These calculated values have been blurred a little, so none is exact

approximate r2SCAN predicts that Na diffusing interstitially in rock-salt MgO (q=+1) has an E_m (3D) of 0.34 eV. approximate r2SCAN predicts that Co-vacancy-assisted migration of Co-site Pd in hcp Co has an E_m (3D) of 0.99 eV. approximate r2SCAN gives O migration by the interstitial mechanism in CaF2 in Fm-3m (fluorite-type, charge -2) (remark: In r2SCAN a form with the displaced host atom further from the guest, or the host further rearranged, lies up to 0.1 eV below the lowest compact form) an E_m (3D) of 1.52 eV. approximate HSE06 predicts that Li diffusing interstitially in zinc-blende ZnS (q=+1) has an E_m (3D) of 0.6 eV. approximate HSE06 gives S migration by the interstitial mechanism in Al2O3 in R-3c (corundum, charge +2) an E_m (3D) of 2.35 eV. approximate r2SCAN gives Hf diffusing interstitially in diamond-cubic C (q=0) an E_m (3D) of 3.29 eV. approximate r2SCAN gives Ge migration by the vacancy mechanism in TaN in P-6m2 (WC-type, on Ta's site, paired with a vacancy of Ta) a migration energy barrier E_m parallel to the (0 0 1) plane of 2.96 eV. approximate HSE06 gives Ru diffusing interstitially in orthorhombic Si2N2O (q=+1, unpaired electrons: 3) a migration energy along [0 0 1] of 1.06 eV. approximate HSE06 predicts that Ge diffusing interstitially in zinc-blende BN (q=0) has an E_m (3D) of 6.65 eV. approximate r2SCAN gives Ag diffusing interstitially in rutile TiO2 (q=+2, unpaired electrons: 1) (remark: The test that the top is a first-order saddle didn't settle) a migration energy along [0 0 1] of 0.92 eV. approximate HSE06 predicts that Ge migration by the interstitial mechanism in ZnO in P63mc (wurtzite, charge +2) (remark: In r2SCAN a form with the displaced host atom further from the guest, or the host further rearranged, lies up to 0.3 eV below the lowest compact form) has a migration energy barrier E_m parallel to the (0 0 1) plane of 0.75 eV. approximate r2SCAN gives Ag diffusing interstitially in orthorhombic YF3 (q=+1) a migration energy along [0 1 0] of 0.2 eV.